Machine-learning estimates, not calculations

Task: estimate the ML-estimated HSE06 result for As on O's site next to Ga on Si's site in alpha-quartz SiO2 (P3221).
Answer: binding energy (positive if they attract) (As_O(0) + Ga_Si(-1) → As_O–Ga_Si(-1)) 0.66 eV

Q: What does ML-HSE06 give for the Na<sub>i</sub>-Bi<sub>Ge</sub> associate in germanium?
A: The binding energy (positive if they attract) (between neutral defects) is 0.08 eV.

Q: What does ML-predicted HSE06 give for Al on Ge's site next to Mg on Ge's site in rutile GeO2 (P42/mnm)?
A: The binding energy (positive if they attract) (between neutral defects) is 0.83 eV.

Q: What does ML-HSE06 give for migration of the Sn<sub>C</sub>–V<sub>C</sub> pair in 3C-carborundum (F-43m, #216) (q=-2)?
A: The migration barrier is 5.31 eV.